Output of a DFT surrogate for real and hypothetical materials (not simulated directly)

ML-r2SCAN+rVV10 run on arsenene monolayer contacted by titanium(10-11) finished: Wad (unrelaxed) = 5.30 J/m2
ML-r2SCAN meta-GGA run on crystalline ReRu electrode on alumina, with 7 interfacial O atoms per nm² (remark: a learned potential made the glass) finished: W_sep (unrelaxed) = 1.33 J/m2
ML-r2SCAN+rVV10 run on Fm-3m HoAs(100) on Fm-3m Cu(100), fit 4 (remark: this method failed a lab check) finished: interfacial work of separation = 1.91 J/m2
ML-HSE06 hybrid DFT run on tetragonal CuGaTe2 (#122), Te_Ga (remark: further charges may be stable) finished: (0/−1) level relative to the valence band maximum = 0.68 eV